Surrogate-model predictions

Calculations on Mo on the Ga sublattice paired with the F_N substitutional defect at nearest-neighbour distance in hexagonal GaN with ML-predicted HSE06 yield a binding energy (positive if they attract) (F_N(+2) + Mo_Ga(+1) → F_N–Mo_Ga(+3)) of -0.87 eV.
With ML-HSE06, we obtain for a nearest-neighbor pair of Si at a W site and a Mg atom occupying a W site in bulk 2H-WS2 an energy released by the reaction Mg_W(-1) + Si_W(-1) → Mg_W–Si_W(-2) of 0.61 eV.
Calculations on substitutional lithium on the hafnium sublattice paired with tungsten on the hafnium site in monoclinic HfO2 in P21/c with ML-HSE06 yield a binding energy of the +1 complex of 0.79 eV.
With ML-HSE06, we obtain for Ga substituting for Ge next to an extra, interstitial Cl atom in germanium a defect-pair binding energy for Ga_Ge(-1) + Cl_i(+1) → Ga_Ge–Cl_i(0) of 0.68 eV.
Calculations on the F_O-Na_i pair in wurtzite ZnO in P63mc with ML-HSE06 yield a charge-conserving binding energy for F_O(+1) + Na_i(+1) → F_O–Na_i(+2) of -0.53 eV.
Calculations on N at a site normally held by O directly beside P at a site normally held by In in bixbyite In2O3 with estimated HSE06 yield a stabilization energy of the pair in N_O(+2) + P_In(+2) → N_O–P_In(+4) of 0.51 eV.
Calculations on F on N's site next to La on Si's site in sinoite (Si2N2O) with ML-estimated HSE06 yield a binding energy (positive if they attract) (F_N(0) + La_Si(-1) → F_N–La_Si(-1)) of 1.59 eV.
With ML-HSE06, we obtain for one Sn atom in place of a host Al atom next to the Fe interstitial in wurtzite AlN in P63mc a binding energy for Sn_Al(+1) + Fe_i(0) → Sn_Al–Fe_i(+1) of 0.27 eV.
Calculations on a nearest-neighbor pair of a W_Ge substitution and Lu at a Ge site in alpha-quartz GeO2 with surrogate HSE06 yield a neutral binding energy of 2.94 eV.
With surrogate HSE06, we obtain for a complex of Al substituting for Si and Ge replacing a C atom in 3C-SiC a binding energy (positive if they attract) (between neutral defects) of 0.8 eV.
Calculations on the Be_Ga-O_P complex in zinc-blende GaP with ML-predicted HSE06 yield a pair binding energy for a Fermi level at the valence band's top of 0.91 eV.
With estimated HSE06, we obtain for S substituting for F paired with a F atom at an interstitial site in fluorite CaF2 a neutral complex dissociation energy of 3.94 eV.
With ML-estimated HSE06, we obtain for the Si_As substitutional defect with Br occupying one As site as its nearest neighbour in zinc-blende GaAs a binding energy (positive if they attract) (Fermi level at the valence band's top) of 0.55 eV.
With estimated HSE06, we obtain for the P_O substitutional defect and La substituting for Ga on neighbouring sites in β-Ga2O3 a pair binding energy for a Fermi level at the host's own trapped hole's level of 0.11 eV.
With ML-estimated HSE06, we obtain for N on the O site beside As in place of one La atom in hexagonal La2O3 a binding energy with pair and constituents neutral of 1.02 eV.
With ML-estimated HSE06, we obtain for an As atom occupying a C site next to a Be interstitial in diamond (C) a fixed-charge binding energy for As_C(0) + Be_i(0) → As_C–Be_i(0) of 0.92 eV.
Calculations on the Bi_Ge-N_i complex in SiGe, ordered as zinc blende (the real alloy is random) with surrogate HSE06 yield a binding energy (Fermi level at the valence band's top) of 0.04 eV.
With estimated HSE06, we obtain for interstitial H next to the Li-on-Al substitution in θ-Al2O3 a binding energy of the 0 complex of 1.45 eV.
Calculations on Ga on Hf's site next to Sc on Hf's site in Hf0.5Zr0.5O2 in hafnia's polar orthorhombic form, with Hf and Zr in alternate (001) planes with ML-predicted HSE06 yield a binding energy for E_F pinned at mid-gap of -0.09 eV.
With surrogate HSE06, we obtain for the Nb-on-Si substitution in the first coordination shell of an empty Si lattice site in zircon, ZrSiO4 an association energy for Nb_Si(+1) + v_Si(-1) → Nb_Si–v_Si(0) of 1.01 eV.
Calculations on a nearest-neighbor pair of zirconium on the lanthanum site and a P_O substitution in rhombohedral LaAlO3 with ML-estimated HSE06 yield a pair binding energy at total charge -1 of 0.58 eV.
Calculations on a nearest-neighbor pair of Mo at a W site and Ga replacing a W atom in 2H-WSe2 in P63/mmc with ML-HSE06 yield an energy gain upon Ga_W(-3) + Mo_W(0) → Ga_W–Mo_W(-3) of -0.21 eV.
Calculations on the Si_In substitutional defect adjacent to Zr on the In sublattice in zinc-blende InP with ML-predicted HSE06 yield a binding energy (positive if they attract) (between neutral defects) of -0.28 eV.
With surrogate HSE06, we obtain for Na on Si's site next to interstitial C in alpha-quartz SiO2 in P3221 a neutral complex dissociation energy of 6.26 eV.